Surrogate-model predictions

monoclinic hafnium(IV) oxide (space group P21/c), Y-In pair (Y_Hf–In_Hf) by ML-predicted HSE06 hybrid DFT (remark: shallow levels aren't counted) => transition level ε(1+/0) measured from the VBM 0.28 eV
alpha-Al2O3 (space group R-3c), Zr on Al's site next to interstitial C by ML-predicted HSE06 hybrid DFT (remark: shallow levels aren't counted) => transition level ε(2-/3-) measured from the VBM 7.62 eV
4H-carborundum (space group P63mc), S-Co pair (S_C–Co_Si) by estimated HSE06 hybrid DFT => E_bind (positive = bound) for Co_Si^{2-} + S_C^{2+} -> (Co_Si–S_C)^{0} 2.68 eV